Calculated results with some random noise added

approximate r2SCAN predicts that interstitial Al diffusion in rock salt magnesium monoxide (#225) (charge state +1) has a 3D migration barrier of 1.57 eV.
approximate HSE06 gives interstitial Ru diffusion in zinc blende ZnTe (#216) (charge state 0, unpaired electrons: 2) (remark: The search reached its limit of time before it had tried every likely hop, so a lower path is likelier than usual) a 3D migration barrier of 0.61 eV.
approximate r2SCAN gives interstitial Br diffusion in bixbyite indium sesquioxide (#206) (charge state -1) (remark: In r2SCAN a form with the displaced host atom further from the guest, or the host further rearranged, lies up to 0.3 eV below the lowest compact form) a 3D migration barrier of 1.45 eV.
approximate r2SCAN gives diffusion of Cu-site Si via Cu vacancies in fcc copper (#225) a 3D migration barrier of 1.46 eV.
approximate HSE06 gives interstitial W diffusion in zircon-type hafnium(IV) silicate (#141) (charge state +6) a migration barrier along [0 0 1] of 1.57 eV.
approximate HSE06 gives interstitial O diffusion in zinc blende cadmium(II) telluride (#216) (charge state -2) (remark: The lowest form's or the saddle's largest moves, in the smaller cell and then in HSE06, add up to over 0.8 Å, so HSE06's value is less sure) a 3D migration barrier of 1.5 eV.
approximate HSE06 gives Cl migration by the vacancy mechanism in CaF2 (Fm-3m) (fluorite-type, on F's site, paired with a vacancy of F, charge +1) a 3D migration barrier of 0.13 eV.
approximate r2SCAN gives interstitial Pt diffusion in θ-aluminium oxide (#12) (charge state +2) a migration barrier along [0 1 0] of 0.78 eV.